Task: estimate the ML-r2SCAN meta-GGA result for Mg5P2 (C2/c).
Answer: bare Drude plasma energy 2.5 eV

Task: estimate the ML-r2SCAN meta-GGA result for Sc₂MgHfRh₄ (P4/mmm).
Answer: bare Drude plasma energy 3.6 eV

Q: What does ML-r2SCAN meta-GGA give for Sc₄PTe₂S (P2/m)?
A: The bare Drude plasma energy is 3.2 eV.

Q: What does ML-r2SCAN meta-GGA give for Ba₂Y₄AgPd₅Pt₇ (R3̄m)?
A: The bare Drude plasma energy is 2.6 eV.

Task: estimate the ML-r2SCAN+rVV10 result for MgSn₂Bi₂ (C2/m).
Answer: bare Drude plasma energy 5.2 eV

Task: estimate the ML-r2SCAN meta-GGA result for Ca₃ZnCu (P2₁/m).
Answer: bare Drude plasma energy 3.5 eV

Q: What does ML-r2SCAN meta-GGA give for AgCoGa (Imma)?
A: The bare Drude plasma energy is 3.4 eV.

Q: What does ML-r2SCAN meta-GGA give for La₂Pd₆AuTi (C2/m)?
A: The bare Drude plasma energy is 2.9 eV.